Approximate values: calculated results with some random noise added.

In the approximate r2SCAN+rVV10 with HSE06 band edges description of the TaNi2 (112)/BeO2H2 (001) interface (remark: this method failed a lab check: a barrier's change between two metals on one substrate), the electron barrier is 2.64 eV.
With approximate r2SCAN with HSE06 band edges, the electron barrier for the Hf2Ga–diamond (110) interface (remark: this method failed its lab check) is 4.25 eV.
In the approximate r2SCAN+rVV10 with HSE06 band edges description of the Sc3InN (100)/KZnF3 (100) interface (remark: this method failed a lab check: a barrier's change between two metals on one substrate), the electron barrier is about 0.8 eV.
[approximate r2SCAN+rVV10 with HSE06 band edges] The electron barrier for the ZrSi2 (010)/BaTe (100) interface (remark: this method failed a lab check: a barrier's change between two metals on one substrate) is about 0.4 eV.
For the HfSi–ZnO (10-10) interface (remark: this method failed its lab check), the approximate r2SCAN with HSE06 band edges electron barrier is -0.6 eV.
The approximate r2SCAN+rVV10 with HSE06 band edges data give the electron barrier for the NiSi2 (111)/LaVO4 (001) interface (remark: this method failed a lab check: a barrier's change between two metals on one substrate) as 0.7 eV.
Evaluating the electron barrier for the CuAl (001)/CsO (011) interface (remark: this method failed a lab check: a barrier's change between two metals on one substrate) with approximate r2SCAN+rVV10 with HSE06 band edges gives about 1.99 eV.
[approximate r2SCAN with HSE06 band edges] The electron barrier for TiRh3 on ZnO(10-10) (remark: this method failed its lab check) is about -0.27 eV.
If approximate r2SCAN+rVV10 with HSE06 band edges is used for the ZrW2 (100)/MgSe (100) interface (remark: this method failed a lab check: a barrier's change between two metals on one substrate), the resulting electron barrier is about 0.39 eV.
The approximate r2SCAN+rVV10 with HSE06 band edges electron barrier for the Zr3Al3C5 (0001)/Ga2AsP (100) [zincblende (110)] interface (remark: this method failed a lab check: a barrier's change between two metals on one substrate) is about 1.28 eV.
For the ZrC–AlGaAs2 (001) interface (remark: this method failed a lab check: a barrier's change between two contacts on one III–V crystal; this method failed a lab check: a barrier's change between two nitrides or other such compounds on Si or Ge), the electron barrier expected from approximate r2SCAN with HSE06 band edges is about 0.77 eV.
Density functional theory with approximate r2SCAN with HSE06 band edges puts the electron barrier for the LaSi–Si (110) interface (remark: this method failed its lab check) at about 0.4 eV.
Approximate r2SCAN with HSE06 band edges electron barrier for the ErH2–Si (111) interface (remark: this method failed its lab check; 4f levels left out): -0.07 eV.
The approximate r2SCAN with HSE06 band edges number for the electron barrier of AuGa2 on Ga2AsSb(001) (remark: this method failed a lab check: a barrier's change between two contacts on one III–V crystal; this method failed a lab check: a barrier's change between two nitrides or other such compounds on Si or Ge) is about 0.40 eV.
The approximate r2SCAN with HSE06 band edges number for the electron barrier of GdSi2 on Si(001), with segregated B (remark: this method failed its lab check; 4f levels left out) is 1.0 eV.
Evaluating the electron barrier for the NbGe2–BAs (110) interface (remark: this method failed a lab check: a barrier's change between two contacts on one III–V crystal; this method failed a lab check: a barrier's change between two nitrides or other such compounds on Si or Ge) with approximate r2SCAN with HSE06 band edges gives 1.77 eV.
Evaluating the electron barrier for the Co2MnSi (111)/rhombohedral Al2O3 (0001) interface (remark: this method failed a lab check: a barrier's change between two metals on one substrate) with approximate r2SCAN+rVV10 with HSE06 band edges gives 3.15 eV.
If you need the electron barrier for the Ta3Sn–F-terminated diamond (111) interface (remark: this method failed its lab check), approximate r2SCAN with HSE06 band edges gives 0.86 eV.
